# Properties predicted by machine learning (not simulated directly)

Formula	Symmetry	Case	Functional	Ionization potential (IP) [eV]
Ra8Y3LuTa4O24	Fm-3m	(111) surface, from the bulk band edges	ML-hybrid DFT (HSE06)	3.63